Properties predicted by machine learning for materials that may not exist (not first-principles results).

ML-r²SCAN run on Mg2Ti2Sn2Au3 in Pnma, (100) surface finished: surface energy = 1.09 J/m²
ML-r²SCAN run on monoclinic ZrAl2 in C2/m, #12, (112) surface finished: surface energy = 1.64 J/m²